- a-Hf₀.₄₆La₀.₄₁Bi₀.₁₃O₁.₇₃: ML-r2SCAN with HSE06's shift (remark: a learned potential made the glass; this method failed a lab check) predicted optical band gap E_g from the Tauc plot 4.17 eV
- a-Sb₃₆Te₄₅Ti₁₉: ML-r2SCAN with HSE06's shift (remark: a learned potential made the glass; this method failed a lab check) predicted optical band gap E_g from the Tauc plot 0.87 eV
- a-Si₀.₆₃Ti₀.₃₁P₀.₀₆OxNy (N/(N+O) = 0.74): ML-r2SCAN with HSE06's shift (remark: a learned potential made the glass; this method failed a lab check) predicted optical band gap E_g from the Tauc plot 3.26 eV
- a-Sb₆Se₈₂W₁₂: ML-r2SCAN with HSE06's shift (remark: a learned potential made the glass; this method failed a lab check) predicted optical band gap E_g from the Tauc plot 1.39 eV
- a-Ge₀.₇₆La₀.₁₅P₀.₀₉OxNy (N/(N+O) = 0.47): ML-r2SCAN with HSE06's shift (remark: a learned potential made the glass; this method failed a lab check) predicted optical band gap E_g from the Tauc plot 3.69 eV
- a-As₂₆Se₃₅Te₃₉: ML-r2SCAN with HSE06's shift (remark: a learned potential made the glass; this method failed a lab check) predicted optical band gap E_g from the Tauc plot 0.90 eV
- a-Ge₄₃S₁₆Se₁₇Te₂₄: ML-r2SCAN with HSE06's shift (remark: a learned potential made the glass; this method failed a lab check) predicted optical band gap E_g from the Tauc plot 0.76 eV
- a-Si₀.₆Sr₀.₃₂B₀.₀₈OxNy (N/(N+O) = 0.14): ML-r2SCAN with HSE06's shift (remark: a learned potential made the glass; this method failed a lab check) predicted optical band gap E_g from the Tauc plot 5.61 eV
- a-Ti₀.₆₄Mg₀.₃₆O₁.₆₄: ML-r2SCAN with HSE06's shift (remark: a learned potential made the glass; this method failed a lab check) predicted optical band gap E_g from the Tauc plot 4.22 eV
- a-Si₀.₆₈Zr₀.₃₂O₂: ML-r2SCAN with HSE06's shift (remark: a learned potential made the glass; this method failed a lab check) predicted optical band gap E_g from the Tauc plot 5.84 eV
- a-La₀.₅₃Zr₀.₄₇O₁.₇₃₅: ML-r2SCAN with HSE06's shift (remark: a learned potential made the glass; this method failed a lab check) predicted optical band gap E_g from the Tauc plot 5.20 eV
- a-As₁₈Ge₂₉Se₅₃: ML-r2SCAN with HSE06's shift (remark: a learned potential made the glass; this method failed a lab check) predicted optical band gap E_g from the Tauc plot 1.32 eV
- a-Zn₀.₈₉Ba₀.₁₁O: ML-r2SCAN with HSE06's shift (remark: a learned potential made the glass; this method failed a lab check) predicted optical band gap E_g from the Tauc plot 2.34 eV
- amorphous Si34Se37S29: ML-r2SCAN with HSE06's shift (remark: a learned potential made the glass; this method failed a lab check) predicted optical band gap E_g from the Tauc plot 2.82 eV
- a-Hf₀.₈₂Sc₀.₁₈OxNy (N/(N+O) = 0.66): ML-r2SCAN with HSE06's shift (remark: a learned potential made the glass; this method failed a lab check) predicted optical band gap E_g from the Tauc plot 2.98 eV
- a-Te₀.₇₅Al₀.₂₅: ML-r2SCAN with HSE06's shift (remark: a learned potential made the glass; this method failed a lab check) predicted optical band gap E_g from the Tauc plot 0.90 eV
- a-Ti₀.₇₇Nb₀.₁₆Si₀.₀₇O₂.₀₈: ML-r2SCAN with HSE06's shift (remark: a learned potential made the glass; this method failed a lab check) predicted optical band gap E_g from the Tauc plot 4.07 eV
- amorphous Si73Al27 oxynitride with 40% N: ML-r2SCAN with HSE06's shift (remark: a learned potential made the glass; this method failed a lab check) predicted optical band gap E_g from the Tauc plot 5.38 eV
- a-Zr₀.₇₃Y₀.₂₁Ta₀.₀₆O₁.₉₂₅: ML-r2SCAN with HSE06's shift (remark: a learned potential made the glass; this method failed a lab check) predicted optical band gap E_g from the Tauc plot 5.06 eV
- a-Ti₀.₆₇W₀.₂Si₀.₁₃O₂.₂: ML-r2SCAN with HSE06's shift (remark: a learned potential made the glass; this method failed a lab check) predicted optical band gap E_g from the Tauc plot 4.06 eV
- a-P₁₂Se₇₄Si₁₄: ML-r2SCAN with HSE06's shift (remark: a learned potential made the glass; this method failed a lab check) predicted optical band gap E_g from the Tauc plot 1.73 eV
- amorphous Ge13Sb9Se63Pb15: ML-r2SCAN with HSE06's shift (remark: a learned potential made the glass; this method failed a lab check) predicted optical band gap E_g from the Tauc plot 1.38 eV
- a-Al₀.₅₅Zn₀.₄₅O₁.₂₇₅: ML-r2SCAN with HSE06's shift (remark: a learned potential made the glass; this method failed a lab check) predicted optical band gap E_g from the Tauc plot 3.69 eV
- a-Hf₀.₄₉La₀.₃₇Si₀.₁₄OxNy (N/(N+O) = 0.34): ML-r2SCAN with HSE06's shift (remark: a learned potential made the glass; this method failed a lab check) predicted optical band gap E_g from the Tauc plot 3.67 eV